Estimated by a model fitted to DFT

ML-predicted r2SCAN+rVV10 gives Pbam Y4C5(100) on Pnma PtSi(100) a work of interfacial separation of 2.53 J m-2.
ML-predicted r2SCAN+rVV10 predicts that the Sr₃SnO(100) [Pm-3m]/ScB₂(11-20) [P6/mmm] interface has a work of interfacial separation of 1.79 J m-2.
ML-predicted r2SCAN+rVV10 gives the LaB₆(111) [Pm-3m]/Co₂MnSi(111) [Fm-3m] interface a work of interfacial separation of 2.93 J m-2.
ML-predicted r2SCAN+rVV10 gives the Pt(111) [Fm-3m]/SrCaSn(001) [Pnma] interface (remark: this method failed a lab check: work of separation) a work of interfacial separation of 2.87 J m-2.
ML-predicted r2SCAN+rVV10 predicts that P63/mmc Be(0001) on Cmcm YGe3(001) has a work of interfacial separation of 2.12 J m-2.
ML-predicted r2SCAN+rVV10 predicts that the V₃B₄(110) [Immm]/InSb(100) [F-43m] interface (remark: this method failed a lab check: work of separation) has a work of interfacial separation of 1.83 J m-2.
ML-predicted r2SCAN+rVV10 gives a film of Ga(010) on PtSi(210) (remark: this method has passed no lab check, and failed one on pairs that react) a work of separation (WoS) of 1.99 J m-2.
ML-predicted r2SCAN+rVV10 gives the Zr₅Al₃C(0001) [P6₃/mcm]/Ge₂As₂Te₅(0001) [P-3m1] interface (remark: this method failed a lab check: work of separation) a work of interfacial separation of 2.37 J m-2.
ML-predicted r2SCAN+rVV10 gives R-3c Zr3O(0001) on Fm-3m Pt(100) a work of interfacial separation of 6.57 J m-2.
ML-predicted r2SCAN+rVV10 gives Fm-3m NdS(100) on P63/mmc NiAs(10-10) a work of interfacial separation of 1.42 J m-2.
ML-predicted r2SCAN+rVV10 predicts that P63/mmc NiSb(10-11) on P4/mmm MnPt(110) has a work of interfacial separation of 3 J m-2.
ML-predicted r2SCAN+rVV10 predicts that the Ni₃C(10-14) [R-3c]/ScGe(111) [Cmcm] interface has a work of interfacial separation of 3.35 J m-2.